ML estimates for real and hypothetical materials

Calculations on Zr migration by the interstitial mechanism in Zr5Ir2Au (I4/mcm) (path: the easiest) with ML-r2SCAN on a learned potential's paths yield a migration barrier of 0.57 eV.
Calculations on interstitial yttrium (Y_i) diffusion in Y3Ge (Pm-3n, #223) (path: the easiest) with ML-r2SCAN on a learned potential's paths yield a migration barrier of 0.24 eV.
With ML-HSE06 on a learned potential's paths, we obtain for interstitial magnesium (Mg_i) diffusion in MgSnP2 (I-42d, #122) (ion charge: 2, path: the easiest) a migration barrier of 0.82 eV.
Calculations on indium vacancy diffusion in Rb3InBi2 (Ibam, #72) (ion charge: 1, path: the easiest) with ML-r2SCAN+rVV10 on a learned potential's paths yield a migration barrier of 1.05 eV.
Calculations on sulfur vacancy diffusion in Sc3PtS2 (P-3m1, #164) (path: the easiest) with ML-r2SCAN on a learned potential's paths yield a migration barrier of 2.62 eV.
Calculations on oxygen vacancy diffusion in AlGe3O8 (Immm, #71) (path: the easiest) with ML-r2SCAN+U on a learned potential's paths yield a migration barrier of 1.17 eV.
With ML-r2SCAN+rVV10 on a learned potential's paths, we obtain for interstitial silicon (Si_i) diffusion in MoSi (C2/m, #12) (path: the easiest) a migration barrier of 0.76 eV.
With ML-r2SCAN on a learned potential's paths, we obtain for indium vacancy diffusion in InGeSiAs (I2_12_12_1, #24) (ion charge: 2, path: the easiest) a migration barrier of 1.23 eV.